Approximate values from a learned model

Task: estimate the ML-r2SCAN+rVV10 result for a (103) slab of Cd₃SiI₂ (Fddd, No. 70).
Answer: surface energy per unit area 0.4 J/m^2

Q: What does ML-r2SCAN give for a (111) slab of Sr₈Ni₅ (Pm3̄m, No. 221)?
A: The surface energy per unit area is 0.5 J/m^2.

Task: estimate the ML-r2SCAN+rVV10 result for a (114̄) slab of RhAu₃Te₄ (C2/m, No. 12).
Answer: surface energy per unit area 0.5 J/m^2

Q: What does ML-r2SCAN+rVV10 give for a (010) slab of Cs₁₂CrTe₆S₂O₉ (Pm, No. 6)?
A: The surface energy per unit area is 0.3 J/m^2.